None of the values below was calculated or measured; each is a machine-learned estimate of what the named method would yield. Some random noise has been added.

Checked the ML-estimated r2SCAN+rVV10 impurity-modified work of separation for a layer of Cu3Au(111) on a substrate of C49-type TiSi2(111) with 1.3e15 B atoms per square centimetre sandwiched between them (remark: this method has passed no lab check, and failed one on pairs that react) and got 1.96 J/m².
We report the ML-estimated r2SCAN interfacial dopant segregation energy for the Zr interstitial placed at the Er3Si5 (AlB2 type with ordered vacancies)-on-Ge(001) interface (remark: an idealized interface) as -1.8 eV.
Using ML-estimated r2SCAN+rVV10, we find that the relaxed separation work for the TiAl(101)/PtCoO2(01-12) (delafossite structure) stack with 10.1 atoms/nm² of Cl between the layers (remark: this method has passed no lab check, and failed one on pairs that react) is about 0.4 J/m2.
For the segregation energy (best interface site versus semiconductor bulk, negative values favour pile-up) of an interstitial Ni atom in the interfacial region of Pt3Si/Ge(001) (remark: an idealized interface), ML-estimated r2SCAN yields -1.7 eV.
With ML-estimated HSE06, the defect-pair binding energy for Pt occupying one Ga site with substitutional Sb on the As site as its nearest neighbour in In0.5Ga0.5As, with In and Ga in alternate (001) planes (the real alloy is mostly random) (remark: all defects neutral) is 0.2 eV.
